Estimates for ideal, clean interfaces

According to estimated r²SCAN+rVV10, cubic Rh(111) deposited on cubic LaRu2(111) has a W_sep of 3.68 J/m².
At the estimated r²SCAN+rVV10 level, cubic BaO(100) deposited on rhombohedral CaSnO3(10-14) shows a W_sep of 0.75 J/m².
At the estimated r²SCAN+rVV10 level, hexagonal CuS(0001) deposited on monoclinic Sc2Si2O7(110) (remark: this method failed a lab check: work of separation) shows a W_sep of 0.61 J/m².
At the estimated r²SCAN+rVV10 level, cubic Ir(111) deposited on cubic NaCl(100) (remark: this method failed a lab check: work of separation) shows a W_sep of 0.53 J/m².
According to estimated r²SCAN+rVV10, rhombohedral CdCl2(0001) deposited on cubic Li2O(111) has a W_sep of 0.22 J/m².
At the estimated r²SCAN+rVV10 level, tetragonal Ni3P(101) deposited on monoclinic TaSb2(10-1) shows a W_sep of 1.89 J/m².
According to estimated r²SCAN+rVV10, hexagonal TaB2(10-11) deposited on rhombohedral KLaO2(0001) (remark: this method failed a lab check: work of separation) has a W_sep of 0.45 J/m².
At the estimated r²SCAN+rVV10 level, tetragonal Cu2ZnSiTe4(110) deposited on cubic Rb2Te(110) shows a W_sep of 0.56 J/m².
At the estimated r²SCAN+rVV10 level, hexagonal NbN(10-12) deposited on tetragonal MnPt(101) shows a W_sep of 3.44 J/m².
According to estimated r²SCAN+rVV10, cubic YAg(110) deposited on tetragonal CuInTe2(110) (remark: this method failed a lab check: work of separation) has a W_sep of 1.66 J/m².
At the estimated r²SCAN+rVV10 level, Cmcm BaPd(010) on Pm-3m BaMoO3(100) shows a W_sep of 1.22 J/m².
At the estimated r²SCAN+rVV10 level, Bi(0001) on Mo-ended Mo3Si(110) (A15 structure) (remark: this method has passed no lab check, and failed one on pairs that react) shows a W_sep of 2.64 J/m².
At the estimated r²SCAN+rVV10 level, orthorhombic Cu2CdSiS4(010) deposited on tetragonal Ca4P2O(110) shows a W_sep of 0.57 J/m².
At the estimated r²SCAN+rVV10 level, cubic CoSi(110) deposited on tetragonal MoSi2(101) shows a W_sep of 3.51 J/m².
According to estimated r²SCAN+rVV10, hexagonal Nb5N6(0001) deposited on cubic YRh2(111) has a W_sep of 4.4 J/m².
According to estimated r²SCAN+rVV10, Pmmn Cu3Ge(001) on I4/mcm Ir3Si(001) has a W_sep of 3.95 J/m².
At the estimated r²SCAN+rVV10 level, rhombohedral B6P(0001) deposited on TiO2(101) (I41/amd) shows a W_sep of 2.53 J/m².
At the estimated r²SCAN+rVV10 level, cubic NiSi2(111) deposited on tetragonal In(110) shows a W_sep of 1.41 J/m².
At the estimated r²SCAN+rVV10 level, R-3 SbI3(01-12) on P-3m1 CaZn2P2(10-11) shows a W_sep of 0.34 J/m².
At the estimated r²SCAN+rVV10 level, Pm-3m MgAu(111) on P63/mmc CaIn2P2(0001) (remark: this method failed a lab check: work of separation) shows a W_sep of 1.82 J/m².
At the estimated r²SCAN+rVV10 level, R-3m PdCoO2(0001) on P42/mnm MoO2(100) shows a W_sep of 2.51 J/m².
According to estimated r²SCAN+rVV10, hexagonal Ti2GaC(0001) deposited on hexagonal BN(0001) (remark: this method failed a lab check: work of separation) has a W_sep of 1.15 J/m².
According to estimated r²SCAN+rVV10, Pbcn FeAl3Si2(001) on Fm-3m Au(100) has a W_sep of 3.55 J/m².
According to estimated r²SCAN+rVV10, cubic ThN(111) deposited on tetragonal Sn(101) has a W_sep of 2.69 J/m².
According to estimated r²SCAN+rVV10, tetragonal In(001) deposited on cubic Bi2Ir2O7(100) has a W_sep of 2.14 J/m².
According to estimated r²SCAN+rVV10, hexagonal YCu5(10-10) deposited on orthorhombic Ta3N5(001) (remark: this method failed a lab check: work of separation) has a W_sep of 2.99 J/m².
At the estimated r²SCAN+rVV10 level, rhombohedral Y2C(0001) deposited on rhombohedral BaSnF6(11-20) (remark: this method failed a lab check: work of separation) shows a W_sep of 4.06 J/m².
At the estimated r²SCAN+rVV10 level, Cmcm YSi(111) on P6/mmm SrPd5(10-10) shows a W_sep of 3.77 J/m².
At the estimated r²SCAN+rVV10 level, orthorhombic Mo2C(101) deposited on tetragonal Co2B(110) shows a W_sep of 4.76 J/m².
At the estimated r²SCAN+rVV10 level, Be(0001) on Sr-ended SrZrO3(010) (orthorhombic perovskite structure) (remark: this method failed a lab check: a work of adhesion's change between two substrates) shows a W_sep of 1.02 J/m².
According to estimated r²SCAN+rVV10, cubic HoTl(111) deposited on trigonal CaCd2Sb2(0001) (remark: this method failed a lab check: work of separation) has a W_sep of 1.58 J/m².
According to estimated r²SCAN+rVV10, the interface between CuZn(110) and MoSi-terminated Mo3Si(001) (A15 structure) (remark: this method has passed no lab check, and failed one on pairs that react) has a W_sep of 3.18 J/m².